Values estimated by a neural network for known or invented materials (not calculations)

Ba2AsF7 in C2/c, #15, v_As defect / ML-DD-RSH-CAM (remark: further charges may be stable) / charge-state transition level (+/0) referenced to the VBM: 3.08 eV
SrMgGe in Pnma, #62, Y_Sr defect / ML-r2SCAN with HSE06 band edges (remark: further charges may be stable) / charge-state transition level (+/0) referenced to the VBM: 0.36 eV
Ba4RhTaO8 in Cmmm, #65, v_O defect / ML-r2SCAN with HSE06 band edges (remark: further charges may be stable) / charge-state transition level (+/0) referenced to the VBM: 1.62 eV
titanite-type CaAlSiO4F, As_Si defect / ML-r2SCAN with HSE06 band edges (remark: further charges may be stable) / charge-state transition level (+/0) referenced to the VBM: 4.57 eV
BeSnAsP in I2_12_12_1, #24, O_As defect / ML-HSE06 (remark: further charges may be stable) / charge-state transition level (+/0) referenced to the VBM: 0.18 eV
YCuOSe in I41/a, interstitial Y / ML-DD-RSH-CAM (remark: further charges may be stable) / charge-state transition level (+/0) referenced to the VBM: 2.30 eV
SiAs4S8 in F-43m, #216, W_As defect / ML-r2SCAN+rVV10 with HSE06 band edges (remark: further charges may be stable) / charge-state transition level (+/0) referenced to the VBM: 0.91 eV
Sr2Zn2As3 in C2/m, #12, C_As defect / ML-r2SCAN with HSE06 band edges (remark: further charges may be stable) / charge-state transition level (+/0) referenced to the VBM: 0.02 eV
Lu2ZrO5 in Cmcm, #63, Zr_i defect / ML-HSE06 (remark: further charges may be stable) / charge-state transition level (+/0) referenced to the VBM: 4.91 eV
Sr5Ta4O15 in P-3m1, #164, v_O defect / ML-DD-RSH-CAM (remark: further charges may be stable) / charge-state transition level (+/0) referenced to the VBM: 5.22 eV
BaAgSeF in P4/nmm, #129, Cl_Se defect / ML-HSE06 (remark: further charges may be stable) / charge-state transition level (+/0) referenced to the VBM: 2.02 eV
CsAgO in I4/mmm, Ba on Cs's site / ML-HSE06 (remark: further charges may be stable) / charge-state transition level (+/0) referenced to the VBM: 2.65 eV
wurtz-stannite Ag2CdSiS4, v_Ag defect / ML-r2SCAN with HSE06 band edges (remark: further charges may be stable) / charge-state transition level (+/0) referenced to the VBM: 0.01 eV
AgCd2GaSe4 in I-42m, #121, Ca_Cd defect / ML-HSE06 (remark: further charges may be stable) / charge-state transition level (+/0) referenced to the VBM: 0.01 eV
YTi2BiO7 in R3, #146, O_i defect / ML-HSE06 (remark: further charges may be stable) / charge-state transition level (+/0) referenced to the VBM: 0.79 eV
ZnIn4As4S in R3m, #160, O_As defect / ML-HSE06 (remark: further charges may be stable) / charge-state transition level (+/0) referenced to the VBM: 0.51 eV
ScN in Fm-3m, Zr on Sc's site / ML-HSE06 (remark: further charges may be stable) / charge-state transition level (+/0) referenced to the VBM: 0.87 eV
KCu4AsS4 in P2_1, #4, P_S defect / ML-HSE06 (remark: further charges may be stable) / charge-state transition level (+/0) referenced to the VBM: 0.13 eV
LaWN3 in C2/c, #15, W_La defect / ML-HSE06 (remark: further charges may be stable) / charge-state transition level (+/0) referenced to the VBM: 2.43 eV
CaIn2O4 in P21/m, interstitial In / ML-HSE06 (remark: further charges may be stable) / charge-state transition level (+/0) referenced to the VBM: 3.74 eV
SrHfN2 in R-3m, #166, O_i defect / ML-DD-RSH-CAM (remark: further charges may be stable) / charge-state transition level (+/0) referenced to the VBM: 0.16 eV
LaSe2 in P2_1/c, #14, Si_Se defect / ML-r2SCAN+rVV10 with HSE06 band edges (remark: further charges may be stable) / charge-state transition level (+/0) referenced to the VBM: 0.05 eV
Sr3P4 in Fdd2, P vacancy / ML-r2SCAN+rVV10 with HSE06 band edges (remark: further charges may be stable) / charge-state transition level (+/0) referenced to the VBM: 1.36 eV